Machine-learning estimates, not calculations

Compound	Symmetry	System	Method	Result
monoclinic indium gallium zinc oxide (InGaZnO₄)	#10	Ge_{In}-Hᵢ associate, compositionally ordered alloy	ML-predicted HSE06 hybrid DFT	pairing energy for Ge_{In} (q = +1) + Hᵢ (q = +1) → (Ge_{In}–Hᵢ) (q = +2) (isolated defects minus complex) -0.18 eV
o-hafnium(IV) oxide	#29	La_{Hf}-Niᵢ associate	ML-predicted HSE06 hybrid DFT	pairing energy for La_{Hf} (q = -1) + Niᵢ (q = -1) → (La_{Hf}–Niᵢ) (q = -2) (isolated defects minus complex) 0.26 eV
La2O3	P-3m1	Cl migration by the interstitial mechanism, hexagonal, charge +1	ML-predicted HSE06 hybrid DFT	migration barrier 1.31 eV
α-aluminum(III) oxide	-	Ge_{Al}-Clᵢ associate	ML-HSE06 hybrid DFT	pairing energy for Ge_{Al} (q = +1) + Clᵢ (q = 0) → (Ge_{Al}–Clᵢ) (q = +1) (isolated defects minus complex) 0.21 eV